- V₂CrRu (Fm3̄m, No. 225): ML-DFT (r2SCAN) plasma frequency 3.77 eV
- SrScFe₂Ge₂N (Cm, No. 8): ML-DFT (r2SCAN) plasma frequency 1.25 eV
- Pd9NiAl2 (P4/mmm): ML-DFT (r2SCAN) plasma frequency 3.70 eV
- Ti3Nb2Ge3 (P63/mcm): ML-r2SCAN, from the Fermi surface average unscreened plasma frequency 2.44 eV
- CaHfV₄As₄ (P222₁, No. 17): ML-DFT (r2SCAN) plasma frequency 1.77 eV
- La₂VAgN (P4/mmm, No. 123): ML-DFT (r2SCAN) plasma frequency 2.97 eV
- Ti8SiGe2 (C2/m): ML-DFT (r2SCAN) plasma frequency 1.51 eV
- B2Pt (Cmcm): ML-DFT (r2SCAN) plasma frequency 4.60 eV
- La₂Pt₆AsP (R3̄m, No. 166): ML-DFT (r2SCAN) plasma frequency 3.18 eV
- Ni₂Te₄I (C2/m, No. 12): ML-r2SCAN+rVV10 plasma frequency 3.07 eV
- ZrSc₂V₉C₆ (P4/m, No. 83): ML-DFT (r2SCAN) plasma frequency 2.63 eV
- Ti₂Mn₃In₄Co₃ (R3m, No. 160): ML-DFT (r2SCAN) plasma frequency 2.36 eV
- TiCrNiGa (P3̄m1, No. 164): ML-DFT (r2SCAN) plasma frequency 2.11 eV
- Ba₃Zn₄Al₇ (C2/m, No. 12): ML-DFT (r2SCAN) plasma frequency 3.48 eV
- ZnLa9In2 (R-3m): ML-DFT (r2SCAN) plasma frequency 2.56 eV
- TaMn3 (P63/mmc): ML-DFT (r2SCAN) plasma frequency 1.72 eV